Estimated by a model fitted to DFT

Calculations on Si-site Fe with an adjacent Si vacancy in charge state +3 in SiC in F-43m (3C) with ML-estimated HSE06 yield a migration barrier of 6.18 eV.